Surrogate-model predictions

ML-estimated r²SCAN predicts that As$_\text{i}$ diffusion in fluorite-type CaF$_2$ (q = +5) has a migration barrier of 2.95 eV. estimated HSE gives the complex formed by Sc substituting for La and Nb substituting for La in hexagonal La$_2$O$_3$ (remark: shallow levels aren't counted) a transition level above valence band (+2/+1) of 3.75 eV.